formula, space group, system, theory, remark, E_form (E_F at midgap) [eV]
AgBiSCl2, Cmcm, "Sn on Bi's site, in the growth that favours it most", ML-r2SCAN with HSE06 band edges, further charges may be stable, 0.19